Estimates, from a fitted model

Each compound, then its ML-estimated bulk modulus [GPa]
Rh17S14.95O0.05 163
Hf1 Pt2 209
Fe<sub>0.92</sub>Mn<sub>0.08</sub>I<sub>3</sub>O<sub>9</sub> 49.5
Mn4 Na1 Sb12 49.7
CsAl<sub>0.9</sub>B<sub>0.1</sub>H<sub>4</sub> 10.8
Cu2 Ge2 Nd2 O11 Sr2 121
Rb7Cu2Cl11 16.4
Au85 Si15 143
Ca2GeH2O5 58
Cs1 Fe1 O2 59
Ca1 Cr2 Mg1 O8 77
In1 O2 Pd1 159
Bi1 Cl1 Se1 30.0
TaNbW 237
BiOBr<sub>0.05</sub>I<sub>0.95</sub> 36.3
Co3 O11 Ti1 Y3 190